Estimates for ideal, clean interfaces

Task: estimate the surrogate r²SCAN+rVV10 result for the YGe(001) (Cmcm)/Pd2B(010) (Pnnm) interface.
Answer: separation work 2.5 J/m2

Task: estimate the surrogate r²SCAN+rVV10 result for Pm-3m ScAl3(110) on P-3m1 ZrTe2(0001).
Answer: separation work 0.94 J/m2

Task: estimate the surrogate r²SCAN+rVV10 result for the V3B4(112) (Immm)/PtSi(100) (Pnma) interface.
Answer: separation work 3.08 J/m2

Task: estimate the surrogate r²SCAN+rVV10 result for C2/m TaTe2(20-1) on Pm-3m LaSn3(100).
Answer: separation work 1.09 J/m2

Task: estimate the surrogate r²SCAN+rVV10 result for the Pt2Si3(0001) (P63/mmc)/HfSiS(001) (P4/nmm) interface.
Answer: separation work 0.87 J/m2

Q: What does surrogate r²SCAN+rVV10 give for the Bi2Ru2O7(111) (Fd-3m)/Zn(0001) (P63/mmc) interface?
A: The separation work is 1.46 J/m2.

Q: What does surrogate r²SCAN+rVV10 give for the Hf2Si(101) (I4/mcm)/BaBr2(001) (Pnma) interface (remark: this method failed a lab check: work of separation)?
A: The separation work is 0.81 J/m2.

Task: estimate the surrogate r²SCAN+rVV10 result for the MoO3(100) (Pnma)/Si3N4(10-10) (P31c) interface.
Answer: separation work 1.64 J/m2

Q: What does surrogate r²SCAN+rVV10 give for the V3B4(001) (Immm)/SrBi2O4(100) (C2/m) interface (remark: this method failed a lab check: work of separation)?
A: The separation work is 1.53 J/m2.

Q: What does surrogate r²SCAN+rVV10 give for the Ti3B4(001) (Immm)/Co2Al9(001) (P21/c) interface?
A: The separation work is 3.74 J/m2.

Task: estimate the surrogate r²SCAN+rVV10 result for C2/m Ni3Sn4(20-1) on Fm-3m Al(100).
Answer: separation work 2.18 J/m2

Q: What does surrogate r²SCAN+rVV10 give for R-3c Zr3O(0001) on P63/mmc Ho(0001)?
A: The separation work is 2.98 J/m2.

Q: What does surrogate r²SCAN+rVV10 give for the NiSb2(010) (Pnnm)/ZrO2(210) (Pca21) interface (remark: this method failed a lab check: work of separation)?
A: The separation work is 0.63 J/m2.

Q: What does surrogate r²SCAN+rVV10 give for the WSi2(101) (I4/mmm)/Ru(10-11) (P63/mmc) interface?
A: The separation work is 5.07 J/m2.

Task: estimate the surrogate r²SCAN+rVV10 result for Fd-3m LiGa(110) on Pmn21 Cu2CdSiS4(010) (remark: this method failed a lab check: work of separation).
Answer: separation work 0.93 J/m2

Task: estimate the surrogate r²SCAN+rVV10 result for I4/mmm NbPd3(112) on Cmcm Zr3AlN(001).
Answer: separation work 3.68 J/m2